Estimates for ideal, clean interfaces

| Formula | Functional | Remark | Work of separation W_sep [J m⁻²] |
|---|---|---|---|
| Pnma TiSi(110) on P42/mnm MnF2(110) | estimated r²SCAN+rVV10 | this method failed a lab check: work of separation | 1.1 |
| Fm-3m LaTe(100) on P6/mmm NbAu2(10-10) | estimated r²SCAN+rVV10 | - | 2.43 |
| cubic NbN(100)/orthorhombic CaSnO3(100) | estimated r²SCAN+rVV10 | this method failed a lab check: work of separation | 2.21 |
| Fm-3m Pt(111) on I4/mmm HfH2(101) | estimated r²SCAN+rVV10 | - | 4.15 |
| face-centered cubic Pb(110)/Chevrel-phase Mo3Te4(11-20) | estimated r²SCAN+rVV10 | - | 0.99 |
| body-centered cubic Li(110)/D8m W5Si3(101) | estimated r²SCAN+rVV10 | - | 2.25 |
| orthorhombic MgB4(001)/orthorhombic BiInO3(100) | estimated r²SCAN+rVV10 | - | 3.08 |
| tetragonal Nb5Ge3(211)/rhombohedral NaInS2(10-11) | estimated r²SCAN+rVV10 | this method failed a lab check: work of separation | 1.09 |
| Fm-3m Pt(100) on P6/mmm BaAg5(0001) | estimated r²SCAN+rVV10 | - | 3.24 |
| TaN(10-10) (P-6m2)/hexagonal YSi2(11-20) | estimated r²SCAN+rVV10 | - | 1.47 |
| rhombohedral Bi(0001)/trigonal La2O2S(0001) | estimated r²SCAN+rVV10 | this method failed a lab check: work of separation | 0.36 |
| trigonal BaMg2Sb2(0001)/cubic NaBr(100) | estimated r²SCAN+rVV10 | - | 0.42 |